Surrogate-model predictions

Formula  Functional  Separation work [J m⁻²]
Cmcm NaAlF4(010) on R-3 ZnSnF6(01-12)  estimated r²SCAN+rVV10  0.36
P21/c Ca3WO6(10-1) on Pnma Sb2Se3(100)  estimated r²SCAN+rVV10  0.45
YbIn(110) on top of Ir2P(100)  estimated r²SCAN+rVV10  3.72
P63/mmc Nb2AlC(0001) on Fm-3m ZrB12(100)  estimated r²SCAN+rVV10  4.89